# Learned estimates of DFT results for known or invented materials (not first-principles results)

Calculations on a dilute Sr solute in Zr (P63/mmc) with ML-r²SCAN yield an enthalpy of solution from the pure element of 1.9 eV. With ML-r²SCAN, we obtain for CoErGe (P-62m) a shear elastic modulus of 67 GPa.